Surrogate-model predictions for real and hypothetical materials (not calculations).

Within ML-DFT (r2SCAN), the (111) surface plane of Cu5 Ga3 La6 Pd6 Sr3 (#7) is found to have a specific surface energy of 0.90 J/m2.

Within ML-r2SCAN with HSE06's shift, aluminum zirconium hafnium yttrium oxide glass (Zr/(Al+Zr+Hf+Y) = 0.26, Hf/(Al+Zr+Hf+Y) = 0.08, Y/(Al+Zr+Hf+Y) = 0.04) (remark: a learned potential made the glass; this method failed a lab check) is found to have an estimated Tauc gap of 5.53 eV.

Within ML-r2SCAN+rVV10, Ge1 Pb1 Se12 Si4 (#2) (remark: without LO-TO splitting) is found to have a highest-frequency Γ mode without LO–TO splitting of 490 1/cm.

Be3 S2 Te1 (#164) was studied in ML-r2SCAN+rVV10 (remark: without LO-TO splitting), where its highest-frequency Γ mode without LO–TO splitting equals 646 1/cm.

Within ML-DFT (r2SCAN), ordered CuTa0.5Nb1.5O6 (#65) is found to have a ΔH_f of -2.42 eV/atom.

Within an ML model of the study of a defect (r2SCAN, against HSE06's band edges, with one trapped carrier's self-interaction removed), Ga on Mg's site in Mg2PN3 (P2221) (remark: further charges may be stable) is found to have a mid-gap defect formation energy in the most favourable chemical-potential limit of 0.83 eV.

aluminum nitride (10-10) (P6_3mc)/BaAgSb(0001) (P6_3/mmc) was studied in ML-r2SCAN+rVV10 (remark: this method failed a lab check), where its work of separation equals 0.66 J/m2.

monolayer InSe on Bi(0001) was studied in ML-r2SCAN+rVV10 with HSE06 band edges (remark: this method failed a lab check), where its Φ_Bn equals 0.26 eV.